Rough figures, taken from calculations and perturbed at random.

Q: What is the approximate r2SCAN meta-GGA interfacial segregation energy relative to bulk In0.25Ga0.75As for substitutional P on the As site at the In0.25Ga0.75As/GaAs(001) interface (at a coverage of 0.78 × 10¹⁴ atoms cm⁻²)? A: about 0.01 eV.
The entry for the PtTeSe/InSe vdW heterojunction (remark: this method failed a lab check: barrier for holes) records the approximate r2SCAN+rVV10 with HSE06 band edges valence-band edge of the bottom layer above that of the top layer as -0.15 eV.
Approximate r2SCAN meta-GGA predicts the metastable (-2/-3) triple acceptor level above the valence band for Si on Hf's site next to Ta on Hf's site in HfZrO4 (Pc, an ordered alloy) (remark: some electrons of Si_Hf–Ta_Hf(-2) may be the host's own) to be 4.5 eV.
The (0/-1) acceptor level above the valence band that approximate r2SCAN meta-GGA assigns to the vacancy-hydrogen pair (V_Ge–H_i) in zincblende SiGe (F-43m, no. 216, long-range-ordered alloy) (remark: v_Ge–H_i(0) can rearrange into a lower defect; v_Ge–H_i(-1) can rearrange into a lower defect) is about 0.3 eV.
The predicted valence-band edge of the bottom layer above that of the top layer for the PtSeS/PbI2 vdW heterojunction (remark: this method failed a lab check: barrier for holes), using approximate r2SCAN+rVV10 with HSE06 band edges, is 0.16 eV.
System: NbGe2 on InAs(001) (remark: this method failed a lab check: a barrier's change between two contacts on one III–V crystal; this method failed a lab check: a barrier's change between two nitrides or other such compounds on Si or Ge); functional: approximate r2SCAN with HSE06 band edges; Φ_Bp: about 1.7 eV.
The conduction-band edge of the second layer above that of the first layer that approximate HSE06+SOC assigns to a Hg0.1875Cd0.8125Se0.125Te0.875/MgTe heterostructure on CdTe(001) is about 1.42 eV.
For the Mo0.75W0.25Se2/WTeSe vdW heterojunction, the approximate r2SCAN+rVV10 with HSE06 band edges conduction-band edge of the top layer above that of the bottom layer is 0.22 eV.
The entry for Zn replacing Ge or Si at the interface between Si0.75Ge0.25 and the Si(001) substrate (at a coverage of 1.69 × 10¹⁴ atoms cm⁻²) (remark: the alloy is an ordered stand-in) records the approximate HSE06 hybrid DFT energy difference ΔE for Si-site substitution in bulk-like Si, measured from the main interface site as 0.36 eV.
In approximate HSE06+SOC, the valence-band edge of the first layer above that of the second layer associated with a Cd0.1875Mg0.8125Te/CdTe heterostructure on CdTe(001) is about -0.6 eV.
The conduction-band edge of the film above that of the substrate that approximate r2SCAN+rVV10 with HSE06 band edges assigns to rhombohedral Ga2O3(01-12) on a X1-La2SiO5(100) substrate is -1.3 eV.
Based on approximate r2SCAN meta-GGA, the metastable (+1/0) donor level above the valence band for the germanium-oxygen pair (Ge_Y–O_i) in cubic Y2O3 is estimated at 1.6 eV.
Evaluating the Φ_Bp for LaSi2 on Ge(001) with approximate r2SCAN with HSE06 band edges gives 0.11 eV.
